Properties predicted by machine learning for real and hypothetical materials (not calculations).

ML-r2SCAN meta-GGA predicts that CaBePF (Pna2₁, No. 33) has a predicted band gap of 2.13 eV.

ML-r2SCAN+U+rVV10 predicts that Rb2MnVF6 (Fm-3m) has a predicted band gap of 2.56 eV.

ML-r2SCAN meta-GGA gives Ba₂Li₃Ta₂N₅ (barium lithium tantalum nitride) (Pbam, No. 55) a predicted band gap of 0.22 eV.

ML-r2SCAN+rVV10 gives C₄H₇NO₅ (P2₁2₁2₁, No. 19) a predicted band gap of 4.80 eV.

ML-r2SCAN meta-GGA predicts that CuBeCr₄S₈ (copper beryllium chromium sulfide) (F-43m, No. 216) has a predicted band gap of 0.00 eV.

ML-r2SCAN+rVV10 gives Ba₂PtBiN (barium platinum bismuth nitride) (P4/mmm, No. 123) a predicted band gap of 0.00 eV.

ML-r2SCAN meta-GGA predicts that intermetallic La₂PdZn₅ (Cmcm, No. 63) has a predicted band gap of 0.00 eV.

ML-r2SCAN meta-GGA predicts that intermetallic La₃Y₃Au₄ (Amm2, No. 38) has a predicted band gap of 0.00 eV.

ML-r2SCAN meta-GGA predicts that TiAlSiAgO6 (P-1) has a predicted band gap of 2.72 eV.

ML-r2SCAN+rVV10 gives Ba₄Mg₃Ag₂Bi₄Sb₃ (C2/m, No. 12) a predicted band gap of 0.00 eV.

ML-GGA-PBEsol gives Fe2O (I4/mcm) a predicted band gap of 0.00 eV.

ML-r2SCAN meta-GGA gives SrIn₂Ge (strontium indium germanide) (P4/mmm, No. 123) a predicted band gap of 0.00 eV.

ML-r2SCAN meta-GGA predicts that intermetallic Al₅Cu₂Ni₂Au (R-3, No. 148) has a predicted band gap of 0.00 eV.

ML-r2SCAN meta-GGA gives Rb₂Cr₂UO₁₀ (rubidium chromium uranium oxide) (P-1, No. 2) a predicted band gap of 2.52 eV.

ML-r2SCAN meta-GGA gives Nb₁₆Fe₄₀SiGe₇ (P2₁/m, No. 11) a predicted band gap of 0.00 eV.

ML-r2SCAN meta-GGA predicts that intermetallic Co₂Pt₃Zn (P4/mmm, No. 123) has a predicted band gap of 0.00 eV.

ML-r2SCAN meta-GGA gives Th₃Te (thorium telluride) (Cmcm, No. 63) a predicted band gap of 0.00 eV.

ML-r2SCAN meta-GGA gives Sc₃GeCo₂ (P4/mmm, No. 123) a predicted band gap of 0.00 eV.

ML-r2SCAN meta-GGA gives Li₇Mg₇Ti₇Al₁₁Zn₃ (Imm2, No. 44) a predicted band gap of 0.00 eV.

ML-vdW-DF-cx gives intermetallic VGa₅ (P4/nmm, No. 129) a predicted band gap of 0.00 eV.

ML-r2SCAN meta-GGA gives TlAgBeTe3 (Cm) a predicted band gap of 0.34 eV.

ML-r2SCAN meta-GGA gives Cd₂PF (P2/m, No. 10) a predicted band gap of 0.56 eV.

ML-r2SCAN+rVV10 gives CsP₃O₈ (P-3, No. 147) a predicted band gap of 6.02 eV.

ML-r2SCAN meta-GGA gives intermetallic La₁₀Pd₆Ru (Pnma, No. 62) a predicted band gap of 0.00 eV.

ML-r2SCAN meta-GGA gives GaAlI4 (P212121) a predicted band gap of 3.51 eV.

ML-r2SCAN+rVV10 gives BaRhAuSb₂ (barium rhodium gold antimonide) (P4/nmm, No. 129) a predicted band gap of 0.00 eV.

ML-r2SCAN meta-GGA predicts that TlCr4VS8 (Cm) has a predicted band gap of 0.50 eV.

ML-r2SCAN+rVV10 predicts that NaHgSc₃Sb₄ (sodium mercury scandium antimonide) (P-43m, No. 215) has a predicted band gap of 0.29 eV.

ML-r2SCAN+U gives NaU(SO₄)₂·H₂O (P3₂21, No. 154) a predicted band gap of 2.42 eV.

ML-r2SCAN meta-GGA predicts that BaSrAg2Pd2Pt (Amm2) has a predicted band gap of 0.00 eV.

ML-r2SCAN meta-GGA predicts that intermetallic VMo₂ (I4/mmm, No. 139) has a predicted band gap of 0.00 eV.

ML-r2SCAN meta-GGA predicts that intermetallic HoCoZn₂ (Cmcm, No. 63) (remark: 4f levels left out) has a predicted band gap of 0.00 eV.